Machine-learning estimates, not calculations

orthorhombic NiB(010) on cubic Bi4Ge3O12(110) by ML-r²SCAN+rVV10 (remark: this method failed a lab check: work of separation) => ideal work of separation (W_sep) 1.1 J/m²
cubic LaPt2(110) on tetragonal MoB(001) by ML-r²SCAN+rVV10 => ideal work of separation (W_sep) 3.2 J/m²
Im-3m Fe(110) on F-43m TiPtGe(110) by ML-r²SCAN+rVV10 (remark: this method failed a lab check: work of separation) => ideal work of separation (W_sep) 4.2 J/m²
hexagonal ZrB2(10-11) on tetragonal HfH2(101) by ML-r²SCAN+rVV10 => ideal work of separation (W_sep) 3.2 J/m²